# Surrogate-model predictions for materials that may not exist

rhombohedral O<sub>2</sub>Sb<sub>2</sub>Se (0001) surface (R-3m, #166)
functional: ML-r2SCAN+rVV10
VBM depth below vacuum: 5.26 eV

amorphous Te51Ta26Bi23 oxide
functional: ML-r2SCAN+rVV10
remark: a learned potential made the glass
energy of formation from the elements: -1.74 eV per atom

monolayer MoSSe (S side down) on Hf(0001)
functional: ML-r2SCAN+rVV10
unrelaxed work of separation W<sub>sep</sub>: 3.27 J/m^2

monolayer GeSe on Pt(100)
functional: ML-r2SCAN+rVV10
unrelaxed work of separation W<sub>sep</sub>: 3.01 J/m^2

TiAl(101) on ZrSiO4(101) (zircon structure)
functional: ML-r2SCAN+rVV10 with HSE06 band edges
barrier height Φ<sub>Bn</sub>: 2.05 eV

N-terminated diamond(110) contacted by WRh<sub>3</sub>
functional: ML-DFT (r2SCAN)
interface energy: 5.07 J/m^2

monoclinic Bi<sub>2</sub>O<sub>12</sub>Rb<sub>3</sub>V<sub>3</sub> (C2/c, #15)
functional: ML-DFT (r2SCAN)
high-frequency dielectric constant ε<sub>∞</sub> (r2SCAN): 3.81

monoclinic PrNbO<sub>4</sub>(22-1) covered by orthorhombic Ag<sub>3</sub>PSe<sub>4</sub>(010)
functional: ML-r2SCAN+rVV10
remark: this method failed a lab check
interfacial work of separation: 0.61 J/m^2

tetragonal CaMoO<sub>4</sub>(112) covered by β-Mg<sub>2</sub>Si(110)
functional: ML-r2SCAN+rVV10
remark: this method failed a lab check
interfacial work of separation: 1.04 J/m^2

GdYCo4B4 (P4/mmm), neutral B vacancy, B-rich
functional: ML-DFT (r2SCAN)
ΔE<sub>f</sub>: 2.39 eV

Al<sub>0.25</sub>Ga<sub>0.75</sub>P/GaAs<sub>0.25</sub>P<sub>0.75</sub> heterojunction, strained to GaAs (001)
functional: ML-HSE06 + SOC
remark: this method failed a lab check
valence band offset E<sub>v</sub>(Al<sub>0.25</sub>Ga<sub>0.75</sub>P) − E<sub>v</sub>(GaAs<sub>0.25</sub>P<sub>0.75</sub>): -0.23 eV

amorphous Sc40Hf35Al25 oxide
functional: ML-r2SCAN with HSE06's shift
remark: a learned potential made the glass; this method failed a lab check
predicted optical band gap E<sub>g</sub> from the Tauc plot: 5.56 eV